Rough figures, taken from calculations and perturbed at random

With approximate HSE06, we obtain for a tantalum–nitrogen defect pair (Ta_{Hf}–N_{i}) in monoclinic hafnium dioxide (remark: Ta_Hf–N_i can rearrange into a lower defect; N_i can rearrange into a lower defect) a binding energy Eb (isolated defects minus complex) for neutral pair from neutral constituents of 2.14 eV.